{"formula": "amorphous Fe86P11Cr3", "xc": "ML-DFT (r2SCAN)", "remark": "a learned potential made the glass; the modulus is about 15% above a fully relaxed glass's", "Young's modulus [GPa]": 145}
{"formula": "NiHf8", "sg": "Fmmm, orthorhombic", "case": "(100) facet", "xc": "ML-r2SCAN+rVV10", "work function [eV]": 3.74}
{"formula": "ZrTiRu6", "sg": "Cmmm, orthorhombic", "xc": "ML-DFT (r2SCAN)", "formation energy [eV per atom]": -0.25}
{"formula": "tetragonal CdZnTe2 (100) [zincblende (110)]/rhombohedral Ba3As2O8 (0001) interface", "xc": "ML-r2SCAN+rVV10 with HSE06 band edges", "valence offset (film less substrate) [eV]": 0.89}
{"formula": "CaY3Cd5InSe12", "sg": "P2221, orthorhombic", "case": "evaluated at temperature T = 300 K", "xc": "ML-DFT (r2SCAN)", "isotopically pure lattice thermal conductivity [W/(m K)]": 1.23}
{"formula": "non-crystalline Hf0.73La0.11Si0.09Sc0.07O1.91", "xc": "ML-r2SCAN+rVV10", "remark": "a learned potential made the glass", "Young's modulus [GPa]": 130}
{"formula": "Zr5Al2Co2CuGe3Pt2", "sg": "I-4m2, tetragonal", "xc": "ML-DFT (r2SCAN)", "estimated band gap [eV]": 0.00}
{"formula": "InxGa1−xAs (x = 0.25)–Al0.25Ga0.75As0.3125Sb0.6875 heterointerface, (001) orientation, at the in-plane lattice constant of In0.25Al0.75As", "xc": "ML-HSE06 + SOC", "remark": "this method failed a lab check", "electron barrier from the first layer into the second [eV]": 0.71}
{"formula": "In0.6875Al0.3125As0.5625Sb0.4375–AlAs1−xSbx (x = 0.3125) heterointerface, (110) orientation, at the in-plane lattice constant of InAs", "xc": "ML-HSE06 + SOC", "remark": "this method failed a lab check", "hole barrier from the first layer into the second [eV]": 0.26}
{"formula": "SiO2 (101) (P41212)/rhombohedral GeSb2Te4 (0001) interface", "xc": "ML-r2SCAN+rVV10 with HSE06 band edges", "valence offset (film less substrate) [eV]": -4.17}
{"formula": "Lu3Al5O12 garnet", "xc": "ML-DFT (r2SCAN)", "electronic permittivity": 3.45}
{"formula": "In2TeS2", "sg": "I41md", "xc": "ML-r2SCAN+rVV10", "bulk modulus [GPa]": 22.3}